# Output of a DFT surrogate for real and hypothetical materials (not simulated directly)

ML-DFT (r2SCAN) run on TiThAs₄ (titanium thorium arsenide) (space group #8) finished: phonon-limited resistivity at 300 K = 50 μΩ cm